Estimates, from a fitted model

# ML-estimated band gap [electron volts]; ML-estimated volume per atom [Å³]; ML-estimated low-frequency dielectric constant
SnCu2BaS3Te 1.7 25 12.4
CoGdO3 1.3 10.5 18.2
rhombohedral Na2TeHfSe6 [R3] 1.5 27 16.0
TiNa2O2 1.4 13.1 10.1
Ag0.8Cl0.2AlO2 3.5 12.1 10.3
Mo0.8W0.2S2 2.0 17.7 12.0
Zn0.86Cd0.14Se [F-43m] 2.5 23 9.2
Rh2S2.96O0.04 0.77 15.5 21.8
Zn0.92Cu0.08O 3.0 11.8 9.3
ScCsTe2 1.8 36 12.7
FeCuSe1.98S0.02 0.18 21 17.1
CdCs2Br2F2 4.4 29 7.9
Y2FeS3.8Se0.2 1.5 22 13.0
P2S2O 3.1 22 7.0
NiNbNd2O6 2.6 12.3 23.3
CuIn0.25Ga0.75Te2 1.2 28 12.0
Cu3Tl2CsS5 1.1 23 16.2
TiYK2I6Cl3 1.6 38 8.6
TlAgTe0.6Se0.8S0.6 1.0 27 22.5
Eu2SrGe2S6O 2.3 24 10.3
CsPbI2.3Cl0.7 2.0 43 19.3
GaSe1.85O0.15 2.2 25 11.1
Zr2SnS6 1.8 23 22.1
Cs1.7Tl0.3SiSe4 2.0 34 8.9
tetragonal Hg4MgS5 [I-4m2] 1.2 24 16.9
NdFe2BrO4 1.7 14.8 15.7
BaCu2P2S6 2.9 22 9.5
Ge0.2Te0.19Pb0.8Se0.81 0.35 29 167
AgNd2KS4 2.2 25 13.6
Y2Te3 1.1 34 16.8
GaAs0.8Bi0.2 0.50 24 16.0
CuCs2Br3Cl 1.8 35 6.0